README: all listed values are machine-learned estimates of what the stated method would give and should not be cited as calculations or measurements. Some random noise has been added.

With the ML-estimated HSE06 functional, the neutral-pair binding energy for ZnTe (F-43m) with one F atom in place of a host Te atom sitting right next to C substituting for Te works out to 1.9 eV.
The ML-estimated HSE06 prediction for the total binding energy of a vacancy with three Sn and one Se on neighbouring lattice sites in Si (remark: all defects neutral) is about 4.9 eV.
ML-estimated HSE06 | zinc-blende ZnTe containing one Co atom in an interstitial position and one Sc atom in an interstitial position as nearest neighbours | defect-pair binding energy (all species neutral, positive for attraction) | about 1.9 eV
ML-estimated HSE06 | the nearest-neighbour pair of Se on a host lattice site and the Zr interstitial in Ge (Fd-3m) | pair binding energy (energy of the isolated neutral defects minus that of the neutral pair) | 1.3 eV
Applied to the Ag(001)/V-ended cubic perovskite-type SrVO3(001) junction incorporating 9.6e14 atoms/cm² of S (remark: this method has passed no lab check, and failed one on pairs that react), ML-estimated r2SCAN+rVV10 gives the relaxed separation work as about 1.17 J/m2.
In the case of Ta at an interstitial site and a single F interstitial in adjacent positions in the fluorite CeO2 lattice, the neutral complex binding energy from ML-estimated HSE06 is 2.51 eV.
Method: ML-estimated HSE06; property: association energy (energy released on pairing, with all species neutral); structure: Cu2O containing a single Co interstitial and a single Nb interstitial as nearest neighbours; value: 1.9 eV.
Applied to a vacancy left by a missing Ga atom immediately neighbouring substitutional Se on the Sb site in zinc-blende GaSb, ML-estimated HSE06 gives the neutral-pair binding energy as about 1.33 eV.
For the vacancy-dopant cluster Se2InV in germanium, the total binding energy (neutral cluster relative to all its separate neutral parts, positive if bound) expected from ML-estimated HSE06 is 5.6 eV.
For the defect-defect binding energy for monolayer MoTe2 with an added Li atom on top of the layer sitting right next to the vanadium adatom (remark: all defects neutral), the ML-estimated HSE06 value is 1.3 eV.
Density functional theory with ML-estimated r2SCAN puts the interface segregation energy for a single Bi atom replacing Si at the interface of ZrSi2 on SiGe(110) (remark: an idealized interface) at -1.8 eV.
The ML-estimated HSE06 pair binding strength (energy by which the neutral pair lies below its separate neutral constituents) for the Ge_Sc substitutional defect as a nearest neighbour of a vacancy left by a missing Sc atom in bixbyite Sc2O3 is about 4.0 eV.
The short answer is that the ML-estimated HSE06 defect-pair binding energy for the nearest-neighbour pair of one vanadium atom in place of a host Ge atom and O on a host lattice site in Ge (remark: all defects neutral) is 2.1 eV.
